# Predictions of a model fitted to DFT for known or invented materials (not first-principles results)

We ran ML-r2SCAN on glassy Si0.64Y0.32Sr0.04O1.015N0.523 (remark: a learned potential made the glass) and found that its formation energy is -2.5 eV/atom.
We ran ML-r2SCAN on the SiGe(100)/CuAl interface and found that its interface energy is 1.1 J/m².
When a germanium substitutional on arsenic in uzonite (As4S5) is calculated with an ML model of the study of a defect (r²SCAN+rVV10, against HSE06's band edges) (remark: further charges may be stable), the defect's formation energy in mid-gap, under the growth that favours it is 0.9 eV.
We ran ML-r2SCAN on the (331) face of LiPd2Ge (lithium palladium germanide) [Fm-3m, no. 225] and found that its work function is 3.9 eV.
When BaCaZnAs2 (barium calcium zinc arsenide) [Cmc2_1, no. 36] (at 300 K) is calculated with ML-r²SCAN+rVV10, the isotopically pure lattice thermal conductivity is 2.2 W/(m K).
We ran ML-r2SCAN on the (100) surface of Cr3Te [Pm-3n] and found that its surface energy is 0.8 J/m2.
We ran ML-r2SCAN on gold containing dissolved tantalum at 450 kelvin and found that its free energy of segregation to grain boundaries is -0.2 eV.
We ran ML-r2SCAN on glassy 52.8MgO·34.8SiO2·12.4Sc2O3 (remark: a learned potential made the glass) and found that its formation energy is -3.1 eV/atom.
We ran ML-r²SCAN+rVV10 with HSE06 band edges on Im-3m Mo(110) on P21/c La2Si2O7(001) (remark: this method failed a lab check) and found that its electron barrier is 2.8 eV.
When a Si0.125Ge0.875/Si0.40625Ge0.59375 heterostructure on a (110) Ge substrate is calculated with ML-HSE06 with spin–orbit coupling (remark: this method failed a lab check), the hole barrier from the first layer into the second is 0.2 eV.
When intermetallic HfCoPt2 [I4/mmm, no. 139] is calculated with ML-r2SCAN, the plasma frequency is 4.1 eV.
When MnV3O8 (manganese vanadium oxide) [Cm, no. 8] is calculated with ML-r²SCAN+U (remark: without LO-TO splitting), the highest zone-center phonon is 900 cm-1.
We ran ML-HSE06 on TlInSe2O8 [C2/m, no. 12] and found that its estimated band gap is 4.6 eV.
We ran ML-r²SCAN+rVV10 on SrInAlO4 [Pnma] and found that its electron effective mass is 0.4 m_e.
We ran ML-r²SCAN with hybrid band edges on amorphous Ho0.7Ta0.3O1.8 on InP (remark: a learned potential made the glass; this method failed a lab check; 4f levels left out) and found that its electron barrier is 2.5 eV.
We ran ML-r²SCAN+rVV10 on glassy Si0.94B0.06O1.433N0.358 (remark: a learned potential made the glass) and found that its density is 2.4 g/cm³.
When monolayer ZrSe2 on Sb(0001) is calculated with ML-r²SCAN+rVV10 with HSE06 band edges (remark: this method failed a lab check), the electron barrier is 0.2 eV.
When In0.8125Ga0.1875As0.6875P0.3125/In0.9375Ga0.0625P on In0.625Ga0.375As0.375P0.625(001) is calculated with ML-HSE06 with spin–orbit coupling (remark: this method failed a lab check), the electron barrier from the first layer into the second is 0.3 eV.
When an In0.1875Al0.3125Ga0.5As/GaAs heterostructure on a (001) Al0.5625Ga0.4375P substrate is calculated with ML-HSE06 with spin–orbit coupling (remark: this method failed a lab check), the hole barrier from the first layer into the second is -0.1 eV.
We ran ML-r²SCAN+rVV10 on SbIF2 [Pmn2_1, no. 31] and found that its hole mass is 0.9 m_e.
When glassy 86SrO·7BaO·7SiO2 is calculated with ML-r²SCAN with HSE06's shift (remark: a learned potential made the glass; this method failed a lab check), the estimated Tauc gap is 3.8 eV.
When Li2CaMnCl6 [Cm] is calculated with ML-r²SCAN+U+rVV10, the hole mass is 6 m_e.
We ran ML-r²SCAN+rVV10 on a hexagonal LaZn5(10-10)/fcc Cu(111) junction (remark: this method failed a lab check) and found that its work of separation is 2.8 J/m².
We ran ML-r2SCAN on the neutral vacancy in Sn [I4_1/amd, no. 141] (Sn-rich) and found that its formation energy is 0.6 eV.